# Learned estimates of DFT results

At the ML-r2SCAN meta-GGA level, palladium dissolved at low concentration in hexagonal Zr (P6/mmm) shows a heat of solution from its element of -0.56 eV. According to ML-r2SCAN+rVV10, palladium dissolved at low concentration in rhombohedral Al (R-3m) has a heat of solution from its element of -1.32 eV. At the ML-r2SCAN meta-GGA level, strontium dissolved at low concentration in Pt shows a heat of solution from its element of -0.43 eV. According to ML-r2SCAN meta-GGA, manganese dissolved at low concentration in cubic Fe (Im-3m) has a heat of solution from its element of 0.23 eV.